ML estimates for known or invented materials

At the ML-r2SCAN+rVV10 level, Fm-3m TiN(100) on I4/mmm Y2BiO2(001), fit 3 (remark: this method failed a lab check) shows a work of separation of 1.6 J/m2. At the ML-r2SCAN level, the (22-1) surface of Mg2(TeO3)(TeO4) (Cc) shows a surface energy γ of 0.9 J/m2. At the ML-r2SCAN level, orthorhombic B2CsO6Ta (Pmn21) shows an effective mass of holes of 2.7 m₀. According to ML-r2SCAN, hexagonal Cr3CsSe4 (P6/mmm) has an electron-phonon resistivity at 300 K of 135 μΩ·cm. According to ML-r2SCAN, cubic Hf7O16Pd (Fd-3) (evaluated at temperature T = 300 K) has a phonon thermal conductivity of the isotopically pure crystal of 6 W/mK. At the ML-HSE06 level, a C-for-Sb substitution (C_{Sb}) in cubic double perovskite Ba2BiO6Sb (remark: further charges may be stable) shows a (0/-) level relative to the valence band maximum of 0.5 eV. At the ML-r2SCAN level, orthorhombic AlGa2Zn3 (101) (Pmm2) shows a surface energy γ of 0.6 J/m2. According to ML-r2SCAN+rVV10 with HSE06 band edges, orthorhombic K2SO4(010) with a C-type Gd2O3(110) overlayer (remark: 4f levels left out) has an Ev(Gd2O3) - Ev(K2SO4) of 1.6 eV. According to ML-r2SCAN, a-SiO2/a-HfO2 (oxide layer: 75% Rb + 25% Dy) (remark: a learned potential made the glass; this method failed a lab check; the HfO2 is largely crystalline) has a ΔVt of -1.72 V. At the ML-HSE06 level, orthorhombic B3BeIr (Pmn21) shows a predicted bandgap of 0.0 eV. At the ML-r2SCAN level, hexagonal Ge4N7SrY (11-20) (P63mc) shows an ionisation energy of 5.5 eV. At the ML model of the study of adsorption in HSE06 (starting from r2SCAN's structures) level, orthorhombic MnV (151) (Cmmm) shows a CO adsorption energy (HSE06) of -2.3 eV. According to ML-r2SCAN with HSE06's shift, amorphous Si77Y23 oxynitride with 60% N (remark: a learned potential made the glass; this method failed a lab check) has a predicted E_Tauc of 4.5 eV. According to ML-r2SCAN, silicon magnesium oxynitride glass (Si0.98Mg0.02O1.139N0.561) (remark: a learned potential made the glass) has a formation energy of -2.2 eV/atom. At the ML-r2SCAN level, monoclinic Ca8IrRh2 (Cm) shows a predicted bandgap of 0.0 eV. At the ML model of the study of adsorption in HSE06+D4 (starting from r2SCAN's structures) level, rhombohedral N2PrTi (10-14) (R-3m) shows a ΔE_Cl* (HSE06+D4) of -2.4 eV. At the ML-PBEsol level, LaSi2 (I4/mmm) shows a predicted bandgap of 0.0 eV. At the ML-r2SCAN level, monoclinic Na2O5Sr4 (31-2) (C2/m) shows an ionisation energy of 3.5 eV. According to ML-r2SCAN, LaIrSi (Pnma) has an electron-phonon resistivity at 300 K of 104 μΩ·cm. At the ML-r2SCAN and r2SCAN+rVV10 level, LaTiSbS6 (P21/m) shows a static relative permittivity of 35. At the ML-r2SCAN+rVV10 level, triclinic H24C19N2Cl2O9 (P1) shows an average electron effective mass of 11 m₀. At the ML-r2SCAN level, cubic Au3Ca4Cu (110) (Im-3m) shows a surface energy γ of 0.7 J/m2. At the ML-r2SCAN+rVV10 with HSE06 band edges level, single-layer SnSe2 supported on Cu(100) (remark: this method failed a lab check) shows a ΦBn of 0.1 eV. At the ML-r2SCAN+rVV10 level, orthorhombic GaHf (111) (Cmcm) shows a surface energy γ of 2.0 J/m2.